compound  symmetry  functional  predicted Eg [eV]
Cs2LiAlP2  Ibam, No. 72  ML-HSE06+D3  2.18